melt-quenched amorphous Si0.84Zr0.16O1.263N0.491
functional: ML-DFT-r2SCAN
remark: a learned potential made the glass
static dielectric constant: 6.89